Surrogate-model predictions for materials that may not exist

We ran ML-r2SCAN+rVV10 on amorphous TiO$_2$-Al$_2$O$_3$ (26.6 mol% Al$_2$O$_3$, balance TiO$_2$) (remark: a learned potential made the glass) and found that its density is 3.66 g/cm³.
When amorphous TiO$_2$-SnO$_2$-ZrO$_2$ (21 mol% SnO$_2$ and 5 mol% ZrO$_2$, balance TiO$_2$) is calculated with ML-r2SCAN+rVV10 (remark: a learned potential made the glass), the density is 4.63 g/cm³.
When amorphous ZnO/Al$_2$O$_3$/TeO$_2$-doped SnO$_2$ (7.3 mol% ZnO, 4.2 mol% Al$_2$O$_3$ and 4.2 mol% TeO$_2$) is calculated with ML-r2SCAN+rVV10 (remark: a learned potential made the glass), the density is 6.30 g/cm³.
When amorphous In$_2$O$_3$-MgO (45 mol% MgO, balance In$_2$O$_3$) is calculated with ML-r2SCAN+rVV10 (remark: a learned potential made the glass), the density is 6.05 g/cm³.
We ran ML-r2SCAN+rVV10 on amorphous Hf$_{0.6}$Zr$_{0.24}$Y$_{0.16}$O$_{1.35}$N$_{0.38}$ (remark: a learned potential made the glass) and found that its density is 8.01 g/cm³.
When amorphous Ga$_{46}$Al$_{33}$Si$_{21}$ is calculated with ML-DFT (r2SCAN) (remark: a learned potential made the glass), the density is 4.67 g/cm³.
When amorphous Ni$_{37}$Mo$_{36}$Al$_{27}$ is calculated with ML-DFT (r2SCAN) (remark: a learned potential made the glass), the density is 7.83 g/cm³.
We ran ML-r2SCAN+rVV10 on amorphous La$_2$O$_3$/Sc$_2$O$_3$-doped WO$_3$ (17.9 mol% La$_2$O$_3$ and 5.6 mol% Sc$_2$O$_3$) (remark: a learned potential made the glass) and found that its density is 5.98 g/cm³.
When amorphous Se$_{61}$Sb$_{30}$Ge$_9$ is calculated with ML-r2SCAN+rVV10 (remark: a learned potential made the glass), the density is 4.93 g/cm³.
We ran ML-r2SCAN+rVV10 on amorphous Se$_{75}$P$_{16}$Zn$_9$ (remark: a learned potential made the glass) and found that its density is 4.08 g/cm³.
When amorphous Sn$_{47}$Si$_{38}$In$_{15}$ is calculated with ML-r2SCAN+rVV10 (remark: a learned potential made the glass), the density is 5.39 g/cm³.
When amorphous Si$_{36}$Te$_{34}$Hf$_{19}$Se$_{11}$ is calculated with ML-r2SCAN+rVV10 (remark: a learned potential made the glass), the density is 5.74 g/cm³.
When amorphous Ni$_{79}$Cu$_{16}$Y$_5$ is calculated with ML-DFT (r2SCAN) (remark: a learned potential made the glass), the density is 8.70 g/cm³.
We ran ML-DFT (r2SCAN) on amorphous Fe$_{50}$B$_{38}$Co$_{12}$ (remark: a learned potential made the glass) and found that its density is 7.13 g/cm³.
When amorphous MgO/WO$_3$-doped In$_2$O$_3$ (15.8 mol% MgO and 8.8 mol% WO$_3$) is calculated with ML-r2SCAN+rVV10 (remark: a learned potential made the glass), the density is 6.72 g/cm³.
We ran ML-r2SCAN+rVV10 on amorphous Nb$_2$O$_5$-doped BaO (12.4 mol% Nb$_2$O$_5$) (remark: a learned potential made the glass) and found that its density is 5.30 g/cm³.
When amorphous TiO$_2$/Al$_2$O$_3$/B$_2$O$_3$-doped SiO$_2$ (9.7 mol% TiO$_2$, 4.9 mol% Al$_2$O$_3$ and 3.2 mol% B$_2$O$_3$) is calculated with ML-r2SCAN+rVV10 (remark: a learned potential made the glass), the density is 2.31 g/cm³.
When amorphous Sb33Se33S22Te12 is calculated with ML-r2SCAN+rVV10 (remark: a learned potential made the glass), the density is 4.91 g/cm³.
We ran ML-DFT (r2SCAN) on amorphous Fe$_{60}$Ni$_{24}$Zr$_{16}$ (remark: a learned potential made the glass) and found that its density is 7.76 g/cm³.
We ran ML-r2SCAN+rVV10 on amorphous Sn$_{56}$Se$_{31}$Ge$_{13}$ (remark: a learned potential made the glass) and found that its density is 5.64 g/cm³.
When amorphous In$_2$O$_3$-ZnO-SiO$_2$ (18.2 mol% ZnO and 16.5 mol% SiO$_2$, balance In$_2$O$_3$) is calculated with ML-r2SCAN+rVV10 (remark: a learned potential made the glass), the density is 6.36 g/cm³.
When amorphous Pb49W27Se21Al3 oxide is calculated with ML-r2SCAN+rVV10 (remark: a learned potential made the glass), the density is 6.96 g/cm³.
When amorphous Ti$_{77}$Fe$_{12}$Al$_{11}$ is calculated with ML-DFT (r2SCAN) (remark: a learned potential made the glass), the density is 4.74 g/cm³.
We ran ML-r2SCAN+rVV10 on amorphous Te$_{63}$S$_{18}$Ge$_{13}$Si$_6$ (remark: a learned potential made the glass) and found that its density is 4.78 g/cm³.